# Predictions of a model fitted to DFT for real and hypothetical materials (not calculations)

With ML-r²SCAN with HSE06 band edges, we obtain for N substituting for O (N_O) in monoclinic Y₂O₃ (yttrium oxide) (space group C2/m) (remark: further charges may be stable) a (0/-1) level relative to the valence band maximum of 2.02 eV.